Output of a DFT surrogate for real and hypothetical materials:

Crystal  Functional  Remark  DC dielectric constant
amorphous La29.1Al17.1O22.6N31.2  ML-r²SCAN  a learned potential made the glass  24
amorphous Sn-Ga-Hf-O (cation ratio Sn:Ga:Hf = 80:16:4)  ML-r²SCAN  a learned potential made the glass  14
amorphous Si13Ag4Te44As39  ML-r²SCAN  a learned potential made the glass  21
amorphous Hf20.5La16Si4.5O29.5N29.5  ML-r²SCAN  a learned potential made the glass  24
45Ga₂O₃·21.7In₂O₃·18.3SnO₂·15ZnO glass  ML-r²SCAN  a learned potential made the glass  13
amorphous Ga34Si25Zn23In18 oxide  ML-r²SCAN  a learned potential made the glass  10
amorphous Ga42Sn41Zn17 oxide  ML-r²SCAN  a learned potential made the glass  13
amorphous Se-Sb-Zn (32 at.% Sb and 18 at.% Zn, balance Se)  ML-r²SCAN  a learned potential made the glass  23